Values estimated by a neural network (not calculations)

formula & space group & case & functional & remark & result \\
\hline
Ti2Mn3Ga & P63/mmc & - & ML-r²SCAN & - & ħω_p (max) 2.2 eV \\
KInPaS3 & Cmcm & - & ML-r²SCAN & - & calculated density 4.6 g cm⁻³ \\
Zn2HgSnTe4 & I-42m & - & ML-r2SCAN+rVV10 shifted to the HSE06 gap & - & absorption coefficient at 589 nm from direct transitions 23 per μm \\
Sc8Sn & I4/mmm & - & ML-r²SCAN & - & hyperbolic window width 0.00 eV \\
CsLa5Te6 & C2/m & - & ML-r2SCAN+rVV10 & - & Young's modulus E 55 GPa \\
BiP6H8O4 & Pna21 & - & ML-r2SCAN+rVV10 & - & V/N 14 A^3/atom \\
CsK5Br6 & C2/m & - & ML-r2SCAN+rVV10 & - & VB1–VB2 splitting 0.00 eV \\
Ba2CuSb2 & C2/m & - & ML-r2SCAN+rVV10 & - & Im ε_inter at ħω = 0.75 eV 1.1 \\
CaMn(SeO4)2 & I-4m2 & - & ML-r2SCAN+U & - & Pugh's ductility index (B/G) 2.5 \\
Cu2HgGeSeS3 & Cm & Li on Hg's site, in the growth that favours it most & ML-r2SCAN with HSE06 band edges & further charges may be stable & formation energy at the VBM for charge state 0 0.7 eV \\
Co2SnGe & P-6m2 & - & ML-r²SCAN & probably metallic, and in good metals electrons carry most of the heat & minimum lattice contribution to the thermal conductivity 1.0 W/m-K \\
AgCuZnSnTe4 & I-4 & Sb on Sn's site, in the growth that favours it most & ML-r2SCAN+rVV10 with HSE06 band edges & further charges may be stable & formation energy at the VBM for charge state 0 0.7 eV \\
Sr6Ni2In & Immm & - & ML-r²SCAN & - & ħω_p (max) 2.0 eV \\
dipotassium monosulfide & Pnma & 300 K & ML-r2SCAN+rVV10 & - & phonon thermal diffusivity Dph 0.8 mm²/s \\
Tl3ZrTi2S6 & C2/m & - & ML-r²SCAN & - & V/N 23 A^3/atom \\